Machine-learning estimates (not first-principles results)

ML-HSE06 gives BiCuO8P2 (Pmm2) an estimated band-gap energy of 1.13 eV.
ML-HSE06 predicts that SrLa2Te4 (I-42d) has an estimated band-gap energy of 1.90 eV.
an ML model of an optimally tuned hybrid with spin-orbit coupling predicts that Ba2SiS4 (P21/m) has an estimated band-gap energy of 4.94 eV.
ML-HSE06 predicts that KSnAs (F-43m) has an estimated band-gap energy of 0.88 eV.
ML-HSE06 gives F5GeTl (C2/c) an estimated band-gap energy of 5.68 eV.
ML-HSE06 predicts that KB(HSeO4)(SeO4)·2H2O (P1) has an estimated band-gap energy of 5.56 eV.
ML-HSE06 gives Ca4CsFr3Ga4Sn4Te16 (P21) an estimated band-gap energy of 1.73 eV.
ML-HSE06 predicts that Ca6MoS15Zr3 (P21/c) has an estimated band-gap energy of 1.00 eV.